ML-r2SCAN predicts that TiAs in P-6m2 has an unscreened Drude plasma energy of 2.5 eV.
ML-r2SCAN+SOC predicts that LaMoN₃ (lanthanum molybdenum nitride) in R3c has an electronic band gap at the r2SCAN+SOC level of 1.4 eV.
ML-r2SCAN predicts that Sr2Zn7In in P-4m2 has a small-sphere absorption in water over the 400–700 nm range of 22 μm²/μm³.
ML-r2SCAN gives MnBe₂ZnS₄ (manganese beryllium zinc sulfide) in C2/m (at 300 K) a κL at 100 nm grain size of 7 W/(m·K).
ML-r2SCAN predicts that Ti2Ni9Ge in P4/mmm has an elastic modulus c12 of 166 GPa.
ML-r2SCAN+U gives MnIrAsO6 in C2/c (at 300 K) a lattice contribution to the thermal diffusivity of 3.2 mm²/s.
ML-r2SCAN predicts that the Cs-Ba-Au compound Cs₄BaAu₆ in R-3c has a V/N of 39 Å^3/atom.
ML-r2SCAN gives ZrZn4Au in Im-3m an atomization energy per atom with SOC of 2.7 eV/atom.
ML-r2SCAN+rVV10 predicts that C₈H₁₀FeN₄O₆Se₂ in P-1 has a dE_g/dP of -30 meV/GPa.
ML-r2SCAN predicts that the Ca-Pt-Au-Ga compound Ca₂Pt₃AuGa₄ in P-4m2 has an interband ε2 at 2 eV of 13.
ML-r2SCAN predicts that Ca₃Y₂Sb₃O₁₄ in C2/m has a universal anisotropy index A^U of 0.09.
ML-r2SCAN predicts that HfZr5C6 in C2/m has an RMS Fermi velocity of 6.7 ×10⁵ m/s.
ML-r2SCAN+rVV10 predicts that the hexagonal NbB₂(10-11)/tetragonal CuGaS₂(110) interface has a dipole potential step across the interface of -0.3 eV.
ML-r2SCAN gives Ca₆Y₃Ti₂VGe₉Pt₁₃ in P4/nmm an ε′(633 nm) of 2.
ML-r2SCAN+rVV10 gives the cubic YPt₂(111)/trigonal TiSe₂(0001) interface, coincidence cell 2 a Φ(YPt₂) − Φ(TiSe₂) of -1.8 eV.
ML-r2SCAN predicts that Ta₂Ir₂InSb (tantalum iridium indium antimonide) in I-42d (at 300 K) has a heat-capacity-weighted anharmonic linewidth-to-frequency ratio in percent of 0.3.
ML-r2SCAN predicts that Sr₂Sc₇Ni₃₆Sb₉Pt₆ in Cm has a V/N of 15 Å^3/atom.
ML-r2SCAN+rVV10 and r2SCAN predicts that beryllium selenide in R3m has a maximum longitudinal piezoelectric strain constant of 3 pC/N.
ML-r2SCAN gives the Zn-In-Sn compound Zn₅In₅Sn₈ in Immm an elastic modulus c66 of 8 GPa.
ML-r2SCAN predicts that Mn₂Cu₃Ag₂P₇Ir₁₂Au₂ in P4mm has a small-sphere absorption in water over the 400–700 nm range of 13 μm²/μm³.
ML-r2SCAN+SOC gives N₁₈H₁₀Ga₆ in P-1 an α (VB spin splitting) of 0.000 eV Å.
ML-r2SCAN gives the Sc-Rh-Pt compound Sc₄RhPt₂ in R-3m a first (lowest) plasmon energy of 12 eV.
ML-r2SCAN predicts that the (11-22) surface of CaOsTeO6 in P312 has an occupied surface-state energy relative to the VBM of 0.18 eV.
ML-r2SCAN+rVV10 predicts that the monoclinic Ir₄Si₅(001)/tetragonal NbGa₃(101) interface, coincidence cell 3 has a Φ(Ir₄Si₅) − Φ(NbGa₃) of 0.1 eV.
ML-r2SCAN+rVV10 predicts that Ba₂Ni₂As₃ (barium nickel arsenide) in C2/m has a resistivity–mean free path product along the best axis of 16 ×10⁻¹⁶ Ω m².
ML-r2SCAN+rVV10 gives the Ca-Zn-Bi compound CaZnBi₂ in I4/mmm an unscreened Drude plasma energy of 4.5 eV.
ML-r2SCAN+rVV10 predicts that Y₄AsO₃ in Cmmm has a maximum Drude plasma frequency of 4.1 eV.
ML-r2SCAN+rVV10 gives Ce4O4Br3F in Amm2 a density of states effective mass for electrons of 2.0 m0.
ML-r2SCAN+rVV10 predicts that CsRbCe2S4 in C2/c has an elastic modulus c44 of 20 GPa.
ML-r2SCAN predicts that Mo4Zn5Ga5 in F-43m has an interband ε2 at 1.5 eV of 17.
ML-r2SCAN+rVV10 and r2SCAN predicts that HfGeI₆ in R3 has an effective LO phonon energy ħω_LO of 18 meV.
ML-r2SCAN predicts that ordered Sr₁.₅Ca₁.₅Sb₂O₆ in Pbca has an estimated slope of Eg versus the natural logarithm of volume of 3.0 eV.